According to ML-DFT-r2SCAN, orthorhombic K4Fe2SnGe (Amm2) has a DFT+SOC formation energy of 0.00 eV per atom.